compound	space group	functional	solar absorptance of an opaque sample [%]
ScHf4Co5	I4/mmm	ML-r²SCAN	50.7
La4Rh2RuZn	R-3m, no. 166	ML-r²SCAN	43.0
YbGa2Au2	I4/mmm	ML-r²SCAN	30.3
Al2Ni5La	Immm, no. 71	ML-r²SCAN	35.7
SnZnNiZr	Pmmm, no. 47	ML-r²SCAN	46.5
Co5Zn2GeSe2	P4/mbm	ML-r²SCAN	47.6
CoMnTaTi	F-43m, no. 216	ML-r²SCAN	44.8
Ga4Y3	R-3, no. 148	ML-r²SCAN	42.2
Y2CoIr2Ru	Imma	ML-r²SCAN	37.3
Sr3AlCo5Si2Pt7	Pmm2, no. 25	ML-r²SCAN	41.3
ZnIr2Sc4	R-3m, no. 166	ML-r²SCAN	49.5
CoCu3	P-6m2	ML-r²SCAN	27.1
Pd4La3	R-3, no. 148	ML-r²SCAN	46.0
InMg2La8	Imm2, no. 44	ML-r²SCAN	32.1
La4Zn5P	P-1	ML-r²SCAN	42.3
PdCoFeTb2	Cmce, no. 64	ML-r²SCAN	43.2
BiZn3Pt4Ba2	P-4m2, no. 115	ML-r²SCAN	40.5
GaIrLa2	R3m, no. 160	ML-r2SCAN+rVV10	42.9
Ga2Rh2CoMgTi2	P-4m2, no. 115	ML-r²SCAN	48.6
BeInTi2Hf	P4/mmm, no. 123	ML-r²SCAN	46.0
Y5Co2Ge5As4	Pma2	ML-r²SCAN	50.7
Bi5SrIn3	P6_3/mcm, no. 193	ML-r2SCAN+rVV10	27.3
USc3Ba3Se8	R-3m, no. 166	ML-r2SCAN+rVV10	77.9
Zr17Sc6In3B9	P-31m	ML-r²SCAN	46.5
Zn8Ga	I4/mmm	ML-r²SCAN	9.5
Ni2LaGe	R-3m, no. 166	ML-r²SCAN	41.2
PdSn8AgCu3Ba4	Pnma, no. 62	ML-r²SCAN	44.8
CrYSi2	Cmcm, no. 63	ML-r²SCAN	47.9
IrRh5B4	C2/m, no. 12	ML-r²SCAN	37.7
Cu10ScBa	Pmmm, no. 47	ML-r²SCAN	31.9
Pb2RhBiV46	R-3m, no. 166	ML-r²SCAN	37.3
Ni2ZrSi2	I4/mmm, no. 139	ML-r²SCAN	45.3